- triclinic La3YAl8O18 in P-1, #2, yttrium-site manganese: ML-DD-RSH-CAM (remark: further charges may be stable) trap level E_t − E_v (0/+) 1.66 eV
- tetragonal AgZn2GaO4 in I-42m, #121, zinc-site chromium: ML-HSE06 hybrid DFT (remark: further charges may be stable) trap level E_t − E_v (0/+) 1.31 eV
- La12NbSb3O28 in C2/m, Sb on La's site: ML-r²SCAN with HSE06 band edges (remark: further charges may be stable) trap level E_t − E_v (0/+) 1.94 eV
- monoclinic NdSmHfO5 in P2/m, #10, neodymium-site calcium: ML-HSE06 hybrid DFT (remark: further charges may be stable; 4f levels left out) trap level E_t − E_v (0/+) 0.55 eV
- cubic ordered Mg0.75Zn0.25S in P-43m, #215, sulfur on the zinc site: ML-r²SCAN+rVV10 with HSE06 band edges (remark: further charges may be stable) trap level E_t − E_v (0/+) 1.01 eV
- cubic NaMgAs in F-43m, #216, arsenic self-interstitial: ML-r²SCAN with HSE06 band edges (remark: further charges may be stable) trap level E_t − E_v (0/+) 0.87 eV
- CuAlCl4 in P-42c, interstitial H: ML-r²SCAN with HSE06 band edges (remark: further charges may be stable) trap level E_t − E_v (0/+) 1.35 eV
- K2HgSiO4 in I-4, Bi on Si's site: ML-r²SCAN with HSE06 band edges (remark: further charges may be stable) trap level E_t − E_v (0/+) 2.32 eV